These calculated values have been blurred a little, so none is exact

Task: estimate the approximate HSE06 result for Hf on Al's site next to La on Al's site in sapphire (Al2O3).
Answer: E(0/-1) − E_VBM 7.42 eV

Task: estimate the approximate HSE06 result for As in place of one Ga atom next to a Cu atom occupying a Ga site in zinc-blende GaAs.
Answer: charge-neutral pair binding energy 1.91 eV

Task: estimate the approximate HSE06 result for Be on the Ga site paired with the Ga vacancy in wurtzite GaN (remark: Be_Ga–v_Ga(+2) can rearrange into a lower defect; the host may rearrange around Be_Ga–v_Ga(+2); Be_Ga–v_Ga can rearrange into a lower defect).
Answer: reaction energy gain for Be_Ga(0) + v_Ga(+1) + h⁺ → Be_Ga–v_Ga(+2) 1.35 eV

Task: estimate the approximate HSE06 result for Zr in interstitial configuration, q = +2 in bulk hexagonal BN (unpaired electrons: 2).
Answer: migration barrier (within the (0 0 1) plane) 1.04 eV

Task: estimate the approximate HSE06 result for Ta occupying one Sn site adjacent to Sb substituting for Sn in rutile SnO2.
Answer: neutral-state association energy -0.34 eV

Task: estimate the approximate HSE06 result for S on As's site next to Te on As's site in In0.5Ga0.5As, with In and Ga in alternate (001) planes (the real alloy is mostly random).
Answer: binding energy (positive if they attract) (Fermi level at the valence band's top) -0.32 eV

Task: estimate the approximate HSE06 result for N at a site normally held by O next to a single F interstitial in crystalline InGaZnO4, with Ga and Zn ordered in rows (remark: N_O–F_i(0) can rearrange into a lower defect; the host may rearrange around N_O–F_i(0); N_O–F_i can rearrange into a lower defect).
Answer: ε(0/-1) above the valence band maximum 2.51 eV

Task: estimate the approximate HSE06 result for Ga on Si's site next to Ga on Si's site in silicon.
Answer: binding energy (Fermi level at mid-gap) -0.44 eV

Q: What does approximate r2SCAN give for H_i in the -1 charge state in CdTe (zinc-blende)?
A: The migration barrier (in all three dimensions) is 0.77 eV.

Q: What does approximate HSE06 give for a Mg atom occupying a Ga site next to a Ga_i interstitial in monoclinic Ga2O3?
A: The binding energy in the neutral charge state is 3.71 eV.

Task: estimate the approximate HSE06 result for a complex of substitutional Al on the Si sublattice and F in place of one O atom in HfSiO4 (I41/amd).
Answer: reaction energy gain for Al_Si(0) + F_O(+1) → Al_Si–F_O(+1) 0.95 eV

Task: estimate the approximate HSE06 result for substitutional Ti on the Hf sublattice beside C on the O site in polar orthorhombic HfO2 (remark: the host may rearrange around C_O–Ti_Hf(+4)).
Answer: position of the +4/+2 level above the VBM 2.35 eV

Q: What does approximate HSE06 give for a vacancy of O next to a vacancy of Y in bixbyite Y2O3?
A: The binding energy (positive if they attract) (v_O(0) + v_Y(-3) → v_O–v_Y(-3)) is 0.02 eV.

Task: estimate the approximate HSE06 result for the B_Si-P_Si complex in alpha-quartz SiO2.
Answer: (+1/0) level measured from the valence band maximum 1.65 eV

Task: estimate the approximate HSE06 result for Cl at a C site paired with an extra, interstitial H atom in 4H-SiC (P63mc) (remark: Cl_C–H_i(+4) may not be converged).
Answer: energy of the +4/+2 transition above the valence band top 0.27 eV

Q: What does approximate HSE06 give for the first-neighbour pair formed by Mg substituting for Ti and one H atom in an interstitial position in rutile (TiO2) (remark: sensitive to the host's soft mode; the host may rearrange around Mg_Ti–H_i(+2); the host may rearrange around Mg_Ti–H_i(+1))?
A: The transition level above valence band (+2/+1) is -0.05 eV.